Estimated by a model fitted to DFT

Q: What does ML-hybrid DFT (HSE06) give for Al-site Cd adjacent to N-site Si in 2H-AlN?
A: The binding energy of the complex (Cd_Al[0] + Si_N[3+] -> (Cd_Al–Si_N)[3+], > 0 is attractive) is 3.3 eV.

Q: What does ML-predicted hybrid DFT (HSE06) give for Si-site Ge adjacent to Si-site Sn in 4H-SiC in #186?
A: The binding energy of the complex (Ge_Si[0] + Sn_Si[0] -> (Ge_Si–Sn_Si)[0], > 0 is attractive) is -0.08 eV.